Estimated by a model fitted to DFT

rutile GeO2 (P42/mnm), Cl on O's site next to Na on Ge's site by ML-predicted HSE (remark: shallow levels aren't counted) → (+1/0) donor level above the valence band 0.52 eV
β-Si3N4 (P63/m), Li on Si's site next to interstitial C by ML-HSE → pair binding energy for E_F at midgap (positive if bound) 2.72 eV